Neural-network predictions.

Calculations on Mg3BeC4N8 (001) (C2) (from the bulk band edges) with ML-HSE06 hybrid DFT yield an ionization energy of 6.8 eV.
With ML-r²SCAN+rVV10, we obtain for neutral V(S) in ordered BSe0.5S0.5 (P3m1) (S-rich) a defect formation energy of 4.4 eV.